La2O3/SiO2-doped B2O3 glass (10.5 mol% La2O3 and 9.5 mol% SiO2) | ML-r²SCAN+rVV10 (remark: a learned potential made the glass) | E_form: -2.73 eV/atom
Nb2Fe2SnTe (niobium iron tin telluride) in P-4m2, temperature: 300 | ML-r²SCAN | direction-averaged phonon thermal conductivity of the isotopically pure crystal at 300 K from the Boltzmann transport equation with r2SCAN: 23.6 W/m·K
amorphous Y65As35 oxide | ML-r²SCAN (remark: a learned potential made the glass) | E_form: -3.11 eV/atom
BeO (beryllium oxide) in P6_3mc, point defect Co_i | an ML model of the study of a defect (r²SCAN, against HSE06's band edges) (remark: further charges may be stable) | formation energy of the defect with the Fermi level at mid-gap, under growth conditions that favour it: 7.46 eV
half-Heusler ZrRhSb | ML-r²SCAN | effective mass of a hole (m*_h): 0.64 m0
fcc Cu (111) on top of tetragonal Ca3BN3 (110) | ML-r²SCAN+rVV10 (remark: this method failed a lab check) | work per unit area to separate the interface into two free surfaces: 1.29 J m-2
amorphous Si84B16 oxynitride with 72% N | ML-r²SCAN+rVV10 (remark: a learned potential made the glass) | density: 2.79 g/cc
V2Cu9S15 (vanadium copper sulfide) in R-3 | ML-r²SCAN | plasma energy ħω_p: 1.58 eV